Machine-learning estimates, not calculations

crystal  case  theory  result
anatase TiO2  C on Ti's site next to Y on Ti's site  ML-predicted HSE06  Fermi-level-dependent binding energy at the conduction band's bottom 0.51 eV
rhombohedral LaAlO3  1NN complex of Li occupying one Al site with an empty O lattice site  surrogate HSE06  binding energy evaluated at the conduction band's bottom 0.2 eV